## Sr2Ni [#12]
ML-r²SCAN results
interband ε_2 at 1 eV: 24.3

## LaYO2(CN2) [P3m1], at 300 K
ML-r²SCAN results
median lifetime of heat-carrying phonons: 5.2 ps

## KPb [#142]
ML-r²SCAN shifted to the HSE06 gap results
RI (long-wavelength limit): 3.78

## amorphous Si64B29Al7 oxide
ML-r²SCAN+rVV10 results
remark: a learned potential made the glass
mean bond length ⟨d⟩: 1.565 Å